SrPt2AuGa2 [P-3m1, No. 164] | ML-r2SCAN meta-GGA | imaginary part of the interband dielectric function at 5 eV 5.34
Ca2Gd3CuSn10Ir3 [P-4m2, No. 115] | ML-r2SCAN meta-GGA | imaginary part of the interband dielectric function at 5 eV 8.5
La2ScPtAl4 [Amm2] | ML-r2SCAN meta-GGA | imaginary part of the interband dielectric function at 5 eV 8.6
Ba2InAgAs3Rh3 [P-4m2] | ML-r2SCAN meta-GGA | imaginary part of the interband dielectric function at 5 eV 6.97
Y2Ni2Cd [P4/mbm, No. 127] | ML-r2SCAN meta-GGA | imaginary part of the interband dielectric function at 5 eV 4.97
Ni2SbGe2 [I4/mmm] | ML-r2SCAN meta-GGA | imaginary part of the interband dielectric function at 5 eV 9.8
CaY2Te3 [P-3m1, No. 164] | ML-r2SCAN+rVV10 | imaginary part of the interband dielectric function at 5 eV 9.0
Mn4CuIr [R-3, No. 148] | ML-r2SCAN meta-GGA | imaginary part of the interband dielectric function at 5 eV 8.11
ScNi2Ir2 [I4/mmm] | ML-r2SCAN meta-GGA | imaginary part of the interband dielectric function at 5 eV 7.95
ZrIr5Au2 [Pbam, No. 55] | ML-r2SCAN meta-GGA | imaginary part of the interband dielectric function at 5 eV 8.9
TiIr3Sn2 [P4/mmm, No. 123] | ML-r2SCAN meta-GGA | imaginary part of the interband dielectric function at 5 eV 12.2
SrPdAgGa2 [I-4m2, No. 119] | ML-r2SCAN meta-GGA | imaginary part of the interband dielectric function at 5 eV 4.97
Ag5AuZn6 [Immm, No. 71] | ML-r2SCAN meta-GGA | imaginary part of the interband dielectric function at 5 eV 3.18
NiIrO4 [I41md] | ML-r2SCAN+U | imaginary part of the interband dielectric function at 5 eV 4.04
Ti6AlIn2 [P-62m, No. 189] | ML-r2SCAN meta-GGA | imaginary part of the interband dielectric function at 5 eV 7.30
SrLaAuAl [F-43m, No. 216] | ML-r2SCAN meta-GGA | imaginary part of the interband dielectric function at 5 eV 5.64